Estimated by a model fitted to DFT

{"formula": "wurtzite ZnO", "case": "C_O-C_Zn complex", "xc": "estimated HSE06", "binding energy of the +1 complex [eV]": 3.06}